Estimated by a model fitted to DFT

Formula & Theory & Work of separation [J m⁻²] \\
\hline
Fd-3m LaNi2(111) on I4/mcm V5Si3(101) & ML-r2SCAN+rVV10 & 2.77 \\